Predictions of a model fitted to DFT for known or invented materials

ML-DFT-r2SCAN run on Ga3Fe5SiGe2 (space group Pmmm) finished: intrinsic resistivity at 300 K = 56 micro-ohm cm
an ML model of a dielectric-dependent hybrid with spin–orbit coupling run on KTa0.75Sb0.25O3/BaTiO3 interface grown on KTaO3(001) (remark: this method failed a lab check) finished: valence band lineup (KTa0.75Sb0.25O3 measured from BaTiO3) = -0.63 eV
ML-DFT-r2SCAN run on Be7B2C3 (space group P63mc) (remark: without LO-TO splitting) finished: highest optical phonon frequency at Γ = 1211 1/cm
ML-DFT-HSE06 run on LiRh3O4 (space group P-1) finished: estimated band gap = 0.36 eV
ML-r2SCAN with hybrid band edges run on Ho2Sn2O7/4H-SiC stack (remark: a learned potential made the glass; this method failed a lab check; 4f levels left out) finished: conduction-band offset ΔEc (Ho2Sn2O7 relative to 4H-SiC) = -1.11 eV
ML-r2SCAN+rVV10 run on ordered Hg0.75Zn0.25S (space group Pmn21) finished: estimated band gap = 0.39 eV
ML-DFT-PBEsol run on Fe5Co21Cu3C9 (space group Fm-3m) finished: B0 = 269 GPa
ML-DFT-r2SCAN run on Rh5Hf3 (space group P4/mmm) finished: estimated band gap = 0.00 eV
ML-DFT-r2SCAN run on Sc (space group P63/mmc), single gold impurity atom finished: heat of solution ΔH_sol from the pure element = -1.27 eV
ML-DFT-r2SCAN run on ScCuMg3 (space group Pnma), (102) slab finished: work function = 3.54 eV
ML-DFT-r2SCAN run on Ca4TlSn3 (space group Pmm2) finished: modulus of elasticity in shear = 25.5 GPa
ML-r2SCAN with HSE06 band edges run on V2Ga5 on a BeTe(001) substrate (remark: this method failed a lab check) finished: electron barrier height = 1.69 eV
ML-DFT-r2SCAN run on InAs3O6 (space group P-1), (As_O + O_As) defect complex, charge: 0 finished: antisite pair formation energy (nearby sites) = 4.00 eV
ML-DFT-r2SCAN run on In2Sn3S7 (space group P21/m) finished: mh* = 0.69 m0
ML-r2SCAN+rVV10 run on amorphous Si74Mo26 oxynitride with 5% N (remark: a learned potential made the glass) finished: formation energy relative to the pure elements = -2.68 eV atom⁻¹
ML-r2SCAN with HSE06 band edges run on YZrTaN4 (space group Pnma), Te dopant on a N site (remark: further charges may be stable) finished: E(0/1−) - E_VBM = 1.97 eV
ML-DFT-r2SCAN run on CaLuMg3Zn2 (space group Fm-3m) finished: plasma energy ħω_p = 4.18 eV
ML-HSE06+D3 run on AlTeI (space group Cmc21) finished: estimated band gap = 3.08 eV
an ML model of a dielectric-dependent hybrid with spin–orbit coupling run on LaAl0.5Lu0.5O3/NaSbO3 interface grown on SrTiO3(001) (remark: this method failed a lab check) finished: valence band lineup (LaAl0.5Lu0.5O3 measured from NaSbO3) = 1.00 eV
ML-r2SCAN+U run on NaMnIrO4 (space group Imma) finished: modulus of elasticity in shear = 38.3 GPa
ML-HSE06 with spin–orbit coupling run on AlAs0.875P0.125/In0.0625Ga0.9375As0.4375P0.5625 interface grown on GaAs(110) (remark: this method failed a lab check) finished: conduction band lineup (In0.0625Ga0.9375As0.4375P0.5625 measured from AlAs0.875P0.125) = 0.09 eV
ML-HSE06 with spin–orbit coupling run on Si0.875Sn0.125/AlAs on Ge(110) (remark: this method failed a lab check) finished: valence band lineup (Si0.875Sn0.125 measured from AlAs) = 0.71 eV
ML-DFT-r2SCAN run on glassy H-Zn-B-N (30 at.% Zn, 15 at.% B and 13 at.% N, balance H, 2.934 g/cm3) (remark: a learned potential made the glass) finished: zero-frequency dielectric constant = 12.6
ML-r2SCAN with HSE06's shift run on glassy magnesium hafnium niobium oxide (Mg0.44Hf0.42Nb0.14O1.63) (remark: a learned potential made the glass; this method failed a lab check) finished: estimated optical gap E_opt from Tauc extrapolation = 4.56 eV